ML-r²SCAN predicts that a-Ag8Ge42S50 (remark: a learned potential made the glass) has a DC dielectric constant of 18.0. ML-r²SCAN predicts that a-(SnO2)0.769(SiO2)0.205(Ga2O3)0.026 (remark: a learned potential made the glass) has a DC dielectric constant of 12.3.